Rough figures, taken from calculations and perturbed at random

crystal  symmetry  case  theory  remark  result
m-zirconium(IV) oxide  -  La incorporated on the Zr sublattice  approximate HSE06 hybrid DFT  -  transition level above valence band (0/-1) 0.7 eV
wurtzite gallium mononitride  P63mc, no. 186  Be incorporated on the Ga sublattice  approximate HSE06 hybrid DFT  -  transition level above valence band (0/-1) 0.09 eV
ordered Hf0.5Zr0.5O2  Pc, no. 7  Y-Ti pair (Y(Hf)–Ti(Hf)), an ordered alloy  approximate HSE06 hybrid DFT  the host may rearrange around Ti_Hf–Y_Hf(+1)  transition level above valence band (+1/0) 0.07 eV
wurtzite aluminium nitride  -  N vacancy defect  approximate HSE06 hybrid DFT  -  transition level above valence band (-1/-2) 5.17 eV
4H-carborundum  P63mc, no. 186  vacancy-Ge pair (Vac(Si)–Ge(Si))  approximate HSE06 hybrid DFT  Ge_Si–v_Si(0) can rearrange into a lower defect; Ge_Si–v_Si can rearrange into a lower defect  transition level above valence band (0/-1) 1.31 eV
monoclinic hafnium(IV) oxide  -  W-S pair (W(Hf)–S(O))  approximate HSE06 hybrid DFT  some electrons of S_O–W_Hf(-3) may be the host's own; some electrons of S_O–W_Hf(-4) may be the host's own; a level of S_O–W_Hf may be missing  transition level above valence band (-3/-4) 5.7 eV
diamond cubic elemental silicon  Fd-3m, no. 227  Sn-In pair (Sn(Si)–In(Si))  approximate HSE06 hybrid DFT  -  transition level above valence band (0/-1) 0.59 eV